{"compound": "Cr2ZnMg3Ge6S16", "space_group": "No. 1", "method": "ML-r2SCAN", "dE_g/dP [meV/GPa]": -9}
{"compound": "HSeO3F", "space_group": "No. 19", "method": "ML-r2SCAN+rVV10", "dE_g/dP [meV/GPa]": -22}
{"compound": "TaVO4", "space_group": "I41md", "method": "ML-r2SCAN+U", "dE_g/dP [meV/GPa]": -11}
{"compound": "Al2MgSi6S16", "space_group": "No. 1", "method": "ML-r2SCAN", "dE_g/dP [meV/GPa]": -35}
{"compound": "MoZnCa2O6", "space_group": "No. 225", "method": "ML-r2SCAN", "dE_g/dP [meV/GPa]": -14}
{"compound": "SnZn2SrBr8", "space_group": "No. 82", "method": "ML-r2SCAN+U", "dE_g/dP [meV/GPa]": -62}
{"compound": "Sr2ZrTiO6", "space_group": "Fm-3m", "method": "ML-r2SCAN", "dE_g/dP [meV/GPa]": 17}
{"compound": "Ga15Y2BaK7O30", "space_group": "No. 155", "method": "ML-r2SCAN", "dE_g/dP [meV/GPa]": 32}
{"compound": "Co7Ru2O12", "space_group": "C2/c", "method": "ML-r2SCAN+U", "dE_g/dP [meV/GPa]": -8}
{"compound": "SnHfO4", "space_group": "No. 111", "method": "ML-r2SCAN", "dE_g/dP [meV/GPa]": 47}
{"compound": "K2SrZn4H12", "space_group": "Cmc21", "method": "ML-r2SCAN", "dE_g/dP [meV/GPa]": -27}
{"compound": "BiV3O9", "space_group": "No. 143", "method": "ML-r2SCAN", "dE_g/dP [meV/GPa]": -35}
{"compound": "Ca2CuO3", "space_group": "Immm", "method": "ML-r2SCAN+U+rVV10", "dE_g/dP [meV/GPa]": -2}
{"compound": "Cs7SrLu2B15O30", "space_group": "R32", "method": "ML-r2SCAN", "dE_g/dP [meV/GPa]": 67}
{"compound": "Zn4Dy8Ba5O21", "space_group": "No. 87", "method": "ML-r2SCAN", "remark": "4f levels left out", "dE_g/dP [meV/GPa]": 0}
{"compound": "Sr3BaFe2Ta2O12", "space_group": "P1", "method": "ML-r2SCAN+U", "dE_g/dP [meV/GPa]": 1}
{"compound": "Dy3NSe5", "space_group": "No. 15", "method": "ML-r2SCAN", "remark": "4f levels left out", "dE_g/dP [meV/GPa]": -24}
{"compound": "La2SF4", "space_group": "No. 136", "method": "ML-r2SCAN", "dE_g/dP [meV/GPa]": 44}
{"compound": "LaBiS3", "space_group": "No. 161", "method": "ML-r2SCAN", "dE_g/dP [meV/GPa]": -22}
{"compound": "Ba2SrGe3O6", "space_group": "P-1", "method": "ML-r2SCAN", "dE_g/dP [meV/GPa]": -30}
{"compound": "Y3SbO3", "space_group": "No. 12", "method": "ML-r2SCAN", "dE_g/dP [meV/GPa]": 14}
{"compound": "Ba2Gd6Be2Ge2O17", "space_group": "P21/c", "method": "ML-r2SCAN", "dE_g/dP [meV/GPa]": 17}
{"compound": "BiLaLiCsO4", "space_group": "No. 15", "method": "ML-r2SCAN", "dE_g/dP [meV/GPa]": -37}
{"compound": "Ag4HgTi2S7", "space_group": "Cc", "method": "ML-r2SCAN", "dE_g/dP [meV/GPa]": -13}